- Sc2NiSnH4 in Pnma, #62, migration of the H vacancy, path: the easiest: ML-r2SCAN on a learned potential's paths migration energy barrier 0.5 eV
- Sr4Zr3TiSe12 in I4mm, #107, migration of the Sr vacancy, ion charge: 2, path: the easiest: ML-r2SCAN on a learned potential's paths migration energy barrier 1.1 eV